Predictions of a model fitted to DFT for known or invented materials (not calculations).

Crystal	Space group	Method	Absorption coefficient at 589 nm from direct transitions [per μm]
ordered GaSi$_{0.5}$Ge$_{0.5}$MoO$_{6}$	P4$_{2}$nm	ML-r²SCAN+U shifted to the HSE06 gap	0.1
CsCoRhF$_{6}$	Imma	ML-r²SCAN+U shifted to the HSE06 gap	0.0